Properties predicted by machine learning for materials that may not exist (not calculations).

MgCu$_{2}$ contact on InAs(110) by ML-r2SCAN => interfacial energy γ 0.47 J/m^2
Zr$_{2}$Rh contact on Ga$_{2}$AsSb(110) by ML-r2SCAN with HSE06 band edges (remark: this method failed a lab check) => barrier height Φ$_{Bn}$ 0.03 eV